Estimates only: a machine-learned model predicted what each named method would give, and no value below is a calculation or measurement. Some random noise has been added.

Applied to a pair of adjacent defects in 3C-SiC comprising Bi substituting for C and Cr occupying one Si site, ML-predicted HSE06 gives the neutral-pair binding energy as 2.3 eV.
At the ML-predicted r2SCAN level, the interface segregation energy (referenced to the dopant inside the semiconductor, negative if the best interface site attracts it) for the N_i defect sitting between the Sc (hcp) film and the SiGe(110) surface (remark: an idealized interface) is -2.50 eV.
The ML-predicted HSE06 value of the full dissociation energy (cost of separating the cluster into a vacancy and individual dopants, all neutral) for a single Ga4V defect in Ge is 2.35 eV.
If you need the interstitial-to-cluster binding energy for the complex formed when the Mo_i defect joins the dopant-decorated vacancy Se2V in germanium (remark: all defects neutral), ML-predicted HSE06 gives 2.2 eV.
For a system consisting of interstitial Ti in the first coordination shell of Pd on the Ga sublattice in zinc-blende GaAs, the ML-predicted HSE06 neutral-state binding energy is 2.02 eV.
Within ML-predicted r2SCAN+rVV10, the separation energy per unit area (after relaxation, impurity kept on the side that minimizes the energy) for the Ru(0001)-on-MoO2(100) (tugarinovite structure) interface carrying a sheet density of 1.1e15 C atoms per cm² (remark: this method has passed no lab check, and failed one on pairs that react) comes to about 1.5 J/m².
Density functional theory with ML-predicted r2SCAN puts the interface segregation energy for the W interstitial at the junction of Mo3Ge and Ge(111) (remark: an idealized interface) at -3.1 eV.
With exchange and correlation described by ML-predicted r2SCAN, the segregation energy (minimum dopant energy over interface sites minus its energy within the semiconductor) for one Zr atom in an interstitial position at the interface of ZrIr2 on Si(001) (remark: an idealized interface) is -2.0 eV.
ML-predicted HSE06 binding energy (neutral pair relative to its separate neutral parts, positive if bound) for Fe on the Si sublattice and vanadium occupying one Si site in adjacent positions in the silicon lattice: 2.8 eV.
